Surrogate-model predictions

Formula	Method	Remark	Result
P-6m2 tungsten mononitride (10-10) on I-4 zinc aluminum selenide (100)	ML-estimated r2SCAN+rVV10	this method failed a lab check: work of separation	separation work 0.3 J/m2
I4_1/amd tungsten monoboride (001) on Pm-3m TbMg (110)	ML-estimated r2SCAN+rVV10	-	separation work 3.2 J/m2
Fm-3m YH2(111) on R-3 NaBiO3(0001)	ML-estimated r2SCAN+rVV10	this method failed a lab check: work of separation	separation work 5.8 J/m2
P4_12_12 Ti5Si4 (001) on I4/m Ta4N5 (001)	ML-estimated r2SCAN+rVV10	-	separation work 3 J/m2
I4/mmm praseodymium oxytelluride (101) on Fm-3m cobalt(II) oxide (100)	ML-estimated r2SCAN+rVV10	-	separation work 0.9 J/m2
nickel monoaluminide (110)/barium tungstate (001) stack	ML-estimated r2SCAN+rVV10	this method failed a lab check: a work of adhesion's change between two substrates	ideal work of separation (W_sep) 0.6 J/m2
I4/mmm protactinium (110) on P6/mmm YGa2 (11-20)	ML-estimated r2SCAN+rVV10	-	separation work 2.8 J/m2
I4_1md tantalum phosphide (001) on R-3m PdCoO2 (01-15)	ML-estimated r2SCAN+rVV10	-	separation work 4.2 J/m2
P-31m ditantalum nitride (0001) on Fm-3m lead telluride (111)	ML-estimated r2SCAN+rVV10	this method failed a lab check: work of separation	separation work 2.4 J/m2
Pbcn MgTe2O5 (001) on I-42d copper gallium sulfide (110)	ML-estimated r2SCAN+rVV10	-	separation work 0.6 J/m2
P6/mmm niobium diboride (10-11) on P-3m1 dititanium oxide (0001)	ML-estimated r2SCAN+rVV10	-	separation work 4.7 J/m2
Fm-3m neodymium monotelluride (100) on Cmcm Pd3S (001)	ML-estimated r2SCAN+rVV10	-	separation work 2.4 J/m2
I4/mcm ditantalum boride (211) on Pm-3m YbHg (100)	ML-estimated r2SCAN+rVV10	-	separation work 2.6 J/m2
Pm-3m TmTl (111) on R-3 calcium stannate (0001)	ML-estimated r2SCAN+rVV10	this method failed a lab check: work of separation	separation work 2 J/m2
P4/mcc TaTe4(100) on R-3m SrNiF6(10-10)	ML-estimated r2SCAN+rVV10	this method failed a lab check: work of separation	separation work 0.6 J/m2
Pbcn divanadium carbide (110) on Pnnm copper diselenide (010)	ML-estimated r2SCAN+rVV10	-	separation work 4.7 J/m2
Pm-3m YPt3 (111) on R-3c indium fluoride (01-12)	ML-estimated r2SCAN+rVV10	this method failed a lab check: work of separation	separation work 1.6 J/m2
P6_3/mmc MgMoN2 (10-10) on I4_1/amd yttrium phosphate (100)	ML-estimated r2SCAN+rVV10	-	separation work 0.9 J/m2
copper (111)/scandium disilicate (110) stack	ML-estimated r2SCAN+rVV10	this method failed a lab check: a work of adhesion's change between two substrates	ideal work of separation (W_sep) 0.7 J/m2
P6_3/mmc titanium monoselenide (10-10) on P-3m1 silicon ditelluride (0001)	ML-estimated r2SCAN+rVV10	-	separation work 0.8 J/m2
F-43m silicon carbide (110) on Fm-3m germanium telluride (110)	ML-estimated r2SCAN+rVV10	-	separation work 2.1 J/m2
P-62m palladium silicide (11-21) on I4/mmm indium (101)	ML-estimated r2SCAN+rVV10	-	separation work 1.8 J/m2
Pbcn ditungsten carbide (010) on P4_2/mnm magnesium hydride (110)	ML-estimated r2SCAN+rVV10	this method failed a lab check: work of separation	separation work 2.6 J/m2
Pm-3m cesium auride (110) on I-42d zinc tin arsenide (110)	ML-estimated r2SCAN+rVV10	-	separation work 0.7 J/m2